Machine-learning estimates for known or invented materials

Calculations on PrSrRh2Si2 (space group P4mm, No. 99) with ML-r²SCAN+rVV10 yield a rms Fermi velocity of 4.00 ×10⁵ m/s.